Estimates, from a fitted model

As a reference point, Sc2Si2PRh5 has an ML-estimated bulk modulus of 240 GPa.

As a reference point, CaNaMg2Cl7 has an ML-estimated bulk modulus of 34.7 GPa.

As a reference point, SiF has an ML-estimated bulk modulus of 12.3 GPa.